ML estimates for real and hypothetical materials (not simulated directly).

fcc Ac(100)/hexagonal MoTe2(0001) junction, lattice match 2 by ML-r2SCAN+rVV10 => shortest film–substrate distance 3.37 Å